Surrogate-model predictions

* P6$_3$/mmc MnSb(10$\bar{1}$1)/Pm$\bar{3}$m ScPd$_3$(100) interface: ML-r2SCAN+rVV10 work of separation 2.8 J/m²
* I4/mcm Pt3Ge(211) on Fd-3m YIr2(111): ML-r2SCAN+rVV10 work of separation 4.5 J/m²
* P4/mmm CoPt(101) on P63/mmc Ti2AlN(10-10): ML-r2SCAN+rVV10 work of separation 2.7 J/m²
* Zn(0001)/Zr-terminated SrZrO$_3$(101) (orthorhombic perovskite structure): ML-r2SCAN+rVV10 (remark: this method failed a lab check: a work of adhesion's change between two substrates) work of separation 0.8 J/m²
* Aem2 Ta$_3$S$_2$(010)/Pm$\bar{3}$m VRh$_3$(100) interface: ML-r2SCAN+rVV10 work of separation 2 J/m²
* Pm$\bar{3}$m Ca$_3$BiN(100)/P2/c MgWO$_4$(010) interface: ML-r2SCAN+rVV10 work of separation 1.3 J/m²
* Fm-3m Ag(110) on Pm-3m YPt3(111): ML-r2SCAN+rVV10 work of separation 2.4 J/m²
* P4/nmm LaOBr(001) on Fm-3m CsH(100): ML-r2SCAN+rVV10 work of separation 0.2 J/m²
* P4$_2$/mnm MoO$_2$(001)/Pm$\bar{3}$m RuAl(100) interface: ML-r2SCAN+rVV10 work of separation 3.4 J/m²
* Pm-3m PrCd(111) on Fm-3m YH2(111): ML-r2SCAN+rVV10 work of separation 1.2 J/m²
* P6/mmm NbB$_2$(10$\bar{1}$1)/P6$_3$/mmc Hf(10$\bar{1}$0) interface: ML-r2SCAN+rVV10 work of separation 4 J/m²
* P3121 BiPO4(10-10) on I41/amd TbAsO4(100): ML-r2SCAN+rVV10 work of separation 1 J/m²
* F$\bar{4}$3m NbFeSb(110)/F$\bar{4}$3m ZrCoBi(100) interface: ML-r2SCAN+rVV10 work of separation 2.4 J/m²
* P63/mcm Ti5Si3(10-10) on Fm-3m NaH(100): ML-r2SCAN+rVV10 (remark: this method failed a lab check: work of separation) work of separation 1.3 J/m²
* I4/mmm Mn$_2$Au(103)/I4$_1$md NbAs(103) interface: ML-r2SCAN+rVV10 work of separation 2.3 J/m²
* TiRu(100) on top of RbLaS2(10-14): ML-r2SCAN+rVV10 (remark: this method failed a lab check: work of separation) work of separation 1.7 J/m²